Estimates, from a fitted model

Table. ML-estimated enthalpy of formation ΔH_f [eV/atom].
CaSnS2 -1.45
K2WF6 -2.91
Sb2S -0.18
CsFO3 -1.18
HoTeBr [P4/nmm] -1.80
MnGeV2 -0.36
PdCr2O7 -1.40
Cs5B2H6Br3O7 -1.81
HfZn [Pm-3m] -0.29
K2Co3O24 -0.43
Cs2NaLuI6 [Fm-3m] -1.70
CuHg2 -0.01
S2Pb -0.36
TaZn13 -0.08
Ag6CdGeS6 -0.29
Sr6SnO8 -2.90
NaTmF4 -3.99
SrCe0.96Y0.04O2.975 -3.53
INO 0.24
GaCl -0.92
SrBr2(H2O)2 -1.55
LiMg2AlH8 -0.23
PrSr2VTcO8 -2.88
ZnMg(SiO3)2 [R-3c] -2.93
Fe3O13 -0.47
Cs2AgCeCl6 -2.21
CI3 0.33
Li16.42C0.03Si3.97 -0.23
PRh -0.71
Bi2BrI3Te -0.44
RbLaICl5 -2.02
Ta22PrScGe17 -0.44